Estimates, from a fitted model

Columns: ML-estimated C44 [GPa]; ML-estimated thermal conductivity [W/(cm K)]; ML-estimated bulk modulus [GPa]
Fe2Rh, 103, 0.58, 170
Cu0.94Au0.06, 74, 2.6, 150
Fm-3m Co0.7Ni0.3, 108, 1.4, 190
Rb3ScBr6, 5.8, 0.0066, 14
CsO3, 4.01, 0.008, 16
MoC, 246, 1.3, 350
GdPd0.85Au0.15, 28.4, 0.17, 80
Fe0.98Mg0.02CO3, 40.1, 0.042, 120